| Crystal | Symmetry | Case | Method | Remark | Result |
|---|---|---|---|---|---|
| a-Si10Sb16Se43S31 | - | - | an ML model of a learned potential | - | density 3.7 g/cm3 |
| potassium lithium lead oxide (K2Li4Pb2O5) | P-1 | Pb–K exchange defect, charge: 0 | ML-DFT-r2SCAN | - | formation energy of a close antisite pair 1.0 eV |
| amorphous 46In2O3·27.7ZnO·26.3SiO2 | - | - | ML-r²SCAN with HSE06's shift | a learned potential made the glass; this method failed a lab check | predicted optical band gap (Tauc) 2.5 eV |
| two-layer TaNiTe3 | - | - | ML-r²SCAN+rVV10 | this method failed a lab check | interfacial work of separation 0.35 J/m2 |
| Ca3CoSbO6 | C2/c | - | ML-r²SCAN+U | - | conduction-band effective mass 2.7 m_0 |
| potassium tantalum niobium oxide (K4Ta3NbO12) | R3 | V_K migration, ion charge: 1, path: the easiest | ML-HSE06 on a learned potential's paths | - | migration energy ΔE_m 1.4 eV |
| B15Cu16Ga2InS34 | C2 | - | ML-r²SCAN+rVV10 | - | predicted band gap E_g 1.7 eV |
| strontium hafnium palladium oxide (Sr9Hf6PdO23) | P-43m | - | ML-DFT-PBEsol | without LO-TO splitting | ω_max(Γ) 807 cm-1 |
| sodium platinum sulfide (NaPt2S3) | P63mc | Pt vacancy (VPt), in the growth limit that most favours this defect | ML-r²SCAN+rVV10 with HSE06 band edges | further charges may be stable | formation energy with the Fermi level at midgap 1.4 eV |
| silver tetrafluoroborate (AgBF4) | I-4 | - | ML-DFT-HSE06 | - | electronic dielectric constant 2.0 |
| KGa3PbF12 | C2/m | - | ML-DFT-r2SCAN | - | conduction-band effective mass 1.0 m_0 |
| As3Ga5Se3(111) surface | Cm | - | ML-DFT-r2SCAN | - | surface energy γ 0.6 J/m2 |
| InP/Al0.6875Ga0.3125As0.4375Sb0.5625 on AlSb(001) | - | - | ML-HSE06+SOC | this method failed a lab check | conduction band lineup (second layer measured from the first layer) 0.7 eV |
| CsPrNb2O7 | Pm | - | ML-DFT-r2SCAN | - | compression modulus 72 GPa |
| molybdenum digermanide (MoGe2) | P6222 | Al atom occupying a Ge lattice site (AlGe) | ML-DFT-HSE06 | further charges may be stable | (0/-) acceptor level above the valence band 0.0 eV |
| Pt3Sn(111) on top of Al-terminated γ-LiAlO2-structured LiAlO2(101) | - | - | ML-r²SCAN+rVV10 with HSE06 band edges | - | φ_Bn 3.7 eV |
| nickel cobalt iridium sulfide (NiCo2IrS8) | C2/m | - | ML-DFT-HSE06 | - | predicted band gap E_g 0.0 eV |
| a-Si28Sb23Se49 | - | - | ML-DFT-HSE06 | a learned potential made the glass | predicted E_g excluding tail states 2.0 eV |
| ordered Ge0.25Si0.75C | I213 | - | ML-DFT-HSE06 | - | predicted band gap E_g 2.9 eV |
| amorphous 54.8SiO2·19Al2O3·26.2MgO | - | - | ML-DFT-r2SCAN | a learned potential made the glass | predicted band gap (tail states included) 4.3 eV |
| intermetallic CrZn8Ga | P-6m2 | - | ML-DFT-r2SCAN | - | compression modulus 87 GPa |
| Ba0.9Lu0.1O1.05/Ga2AsSb | - | - | ML-r²SCAN with hybrid band edges | a learned potential made the glass; this method failed a lab check | conduction band lineup (insulator measured from the semiconductor) 1.5 eV |
| Y2Te3 | Fdd2 | - | ML-r²SCAN+rVV10 | - | conduction-band effective mass 0.5 m_0 |
| ordered InP0.25As0.75 | P-43m | As–P exchange defect, charge: 0 | ML-r²SCAN+rVV10 | - | formation energy of a close antisite pair 0.0 eV |
| LiN2O6Rb | Pc | - | ML-DFT-r2SCAN | - | electronic dielectric constant 2.2 |
| amorphous 78TiO2·17TeO2·5ZnO | - | - | ML-r²SCAN+rVV10 | a learned potential made the glass | density 4.3 g/cm3 |
| silver magnesium gallium fluoride (AgMgGaF6) | Ccce | - | ML-DFT-r2SCAN | - | low-frequency dielectric constant 6.0 |
| Ba4CN4 | Pnma | - | ML-DFT-r2SCAN | - | E_form -0.8 eV per atom |
| AuSe4Si5(114) surface | I4/mmm | - | ML-r²SCAN+rVV10 | - | electron work function 4.7 eV |
| amorphous 88.9SiO2·6.1B2O3·5Al2O3 | - | - | ML-DFT-r2SCAN | a learned potential made the glass | static relative permittivity 3.9 |
| CaGd3Na5O16Ti4 | C2/c | - | ML-DFT-r2SCAN | - | conduction-band effective mass 3 m_0 |
| C12H18N4O | P-1 | - | ML-DFT-r2SCAN | - | compression modulus 12 GPa |